Approximate values from a learned model:

[ML-r²SCAN+rVV10 with HSE06 band edges] I-4 Cu2ZnSnS4(100) on Cmc21 Mg2PN3(100): valence band offset of the film with respect to the substrate = -0.3 eV
[ML-r²SCAN+rVV10 with HSE06 band edges] cubic Si(111)/rhombohedral YOF(0001): valence band offset of the film with respect to the substrate = 3.5 eV